Estimated by a model fitted to DFT

{"compound": "monoclinic ZrO₂", "space_group": "P2₁/c, #14", "system": "As_O-Mnᵢ associate", "method": "estimated HSE06 hybrid DFT", "association energy (energy cost of separating the pair) for (As_O-Mnᵢ)[+4] from As_O[+2] + Mnᵢ[+2] [eV]": 0.26}
{"compound": "monoclinic HfO₂", "space_group": "P2₁/c, #14", "system": "As_O-Na_Hf associate", "method": "ML-HSE06 hybrid DFT", "remark": "shallow levels aren't counted", "transition level ε(-3/-2) measured down from the CBM [eV]": 2.27}
{"compound": "corundum (Al₂O₃)", "system": "Ge_Al-P_Al associate", "method": "estimated HSE06 hybrid DFT", "association energy (energy cost of separating the pair) for (Ge_Al-P_Al)[+1] from Ge_Al[+1] + P_Al[0] [eV]": 0.52}
{"compound": "InGaZnO₄", "space_group": "P2/m, #10", "system": "B_Ga-V_O associate, ordered alloy structure", "method": "ML-predicted HSE06 hybrid DFT", "remark": "shallow levels aren't counted", "transition level ε(0/+2) measured from the VBM [eV]": 2.95}
{"compound": "CuAu-I ordered InGaAs₂", "space_group": "P4̄m2, #115", "system": "Li_Ga-Re_Ga associate, ordered alloy structure", "method": "ML-HSE06 hybrid DFT", "association energy (energy cost of separating the pair) for EF = Ev + Eg/2 [eV]": 0.96}
{"compound": "wurtzite GaN", "system": "Hf_Ga-Zn_Ga associate", "method": "ML-estimated HSE06 hybrid DFT", "association energy (energy cost of separating the pair) for p-type limit, EF = Ev [eV]": 0.23}
{"compound": "beta-Ga₂O₃", "system": "W_Ga-Liᵢ associate", "method": "ML-estimated HSE06 hybrid DFT", "association energy (energy cost of separating the pair) for Fermi level at the host's own trapped hole's level [eV]": -1.01}
{"compound": "Sc₂O₃", "space_group": "Ia3̄, #206", "system": "migration of the S_O–V_O pair, bixbyite, q=0", "method": "ML-r2SCAN meta-GGA", "migration barrier [eV]": 2.84}
{"compound": "MoS2", "space_group": "P63/mmc", "system": "Cl migration by the interstitial mechanism, bulk 2H, charge +1", "method": "ML-predicted HSE06 hybrid DFT", "migration barrier [eV]": 0.75}
{"compound": "diamond-cubic Ge", "space_group": "Fd-3m", "system": "Al on Ge's site next to F on Ge's site", "method": "estimated HSE06 hybrid DFT", "remark": "shallow levels aren't counted", "transition level ε(+1/+2) measured from the VBM [eV]": 0.23}
{"compound": "SiC", "space_group": "P63mc", "system": "Ta migration by the interstitial mechanism, 4H, charge +3", "method": "ML-predicted r2SCAN meta-GGA", "migration barrier [eV]": 2.15}
{"compound": "AlN", "space_group": "P6₃mc, #186", "system": "Se hopping between interstitial positions, wurtzite, q=0", "method": "surrogate r2SCAN meta-GGA", "migration barrier [eV]": 1.37}
{"compound": "alpha-quartz SiO₂", "system": "As_Si-B_Si associate", "method": "ML-estimated HSE06 hybrid DFT", "association energy (energy cost of separating the pair) for neutral defects [eV]": 3.99}
{"compound": "zinc-blende GaSb", "space_group": "F-43m", "system": "Be on Ga's site next to C on Sb's site", "method": "surrogate HSE06 hybrid DFT", "association energy (energy cost of separating the pair) for (Be_Ga-C_Sb)[-2] from Be_Ga[-1] + C_Sb[-1] [eV]": -0.45}
{"compound": "beta-Si₃N₄", "space_group": "P6₃/m, #176", "system": "P_Si-Y_Si associate", "method": "ML-HSE06 hybrid DFT", "remark": "shallow levels aren't counted", "transition level ε(-2/0) measured from the VBM [eV]": 4.44}
{"compound": "cubic diamond (C)", "system": "O_C-Niᵢ associate", "method": "estimated HSE06 hybrid DFT", "remark": "shallow levels aren't counted", "transition level ε(-2/-1) measured from the VBM [eV]": 4.9}